About these data: all values are estimated by a machine-learned model of the named method and are neither calculated nor measured. Some random noise has been added.

Surrogate r2SCAN predicts the work of separation for an interface holding 1/4 ML of N between Au(111) and SnO2(110) (rutile structure) (remark: not checked against measurements) to be 0.3 J/m².
The stepwise interstitial binding energy for the Nb interstitial trapped by the dopant-decorated vacancy CV in Ge (remark: all defects neutral), according to surrogate HSE06, is 4.54 eV.
Modelling Ga at a site normally held by Si at an interface site in the Na/Si(110) stack (remark: an idealized interface) with surrogate r2SCAN, one finds that the interfacial dopant segregation energy is -0.8 eV.
The complex binding energy (sum of the two neutral formation energies minus that of the neutral pair) that surrogate HSE06 assigns to a single Sc interstitial and substitutional As on the Ge site on neighbouring sites in SiGe is 0.56 eV.
Estimated binding energy (neutral pair relative to its separate neutral parts, positive if bound) for a defect pair in SiGe with interstitial O next to interstitial Sc (surrogate HSE06): about 1.25 eV.
With exchange and correlation described by surrogate HSE06, the neutral complex binding energy for the nearest-neighbour pair of F at an interstitial site and interstitial Nb in tetragonal SrTiO3 is 3.9 eV.
For Sb(0001) on W2C(111) (ζ-Fe2N structure) with 10.9 atoms of Ti per square nanometre trapped beneath the film (remark: this method has passed no lab check, and failed one on pairs that react), the relaxed work of separation (cost per unit area of detaching the film, with the impurity on the more favourable face) expected from surrogate r2SCAN+rVV10 is 3.1 J/m2.
Surrogate r2SCAN predicts the bulk-to-interface segregation energy for P on the Si sublattice in the interfacial region of ScPd3/Si(001) (remark: an idealized interface) to be -0.66 eV.
Estimated complex binding energy (sum of the two neutral formation energies minus that of the neutral pair) for a pair of adjacent defects in GaSb comprising one Mn atom in place of a host Ga atom and the Zn interstitial (surrogate HSE06): 1.5 eV.
The surrogate r2SCAN prediction for the work of separation of V(110) on ZrO2(110) (polar orthorhombic hafnia structure) with 0.17 ML of O trapped beneath the film (remark: not checked against measurements) is 1.9 J/m2.
The value we adopt for the surrogate r2SCAN segregation energy per dopant atom of interstitial Na where VRh meets Si(001) (remark: an idealized interface) is about -1.6 eV.
Going by surrogate r2SCAN, the interfacial dopant segregation energy for the Sb (arsenic type)/Si(001) heterointerface hosting an extra Nb atom between lattice sites (remark: an idealized interface) should be -0.18 eV.
The entry for the defect in Si made by adding an extra Hf atom between lattice sites to a monovacancy with two N substituted in its first shell records the surrogate HSE06 interstitial detachment energy (cost of moving the added interstitial far from the cluster, all species neutral) as 3.3 eV.
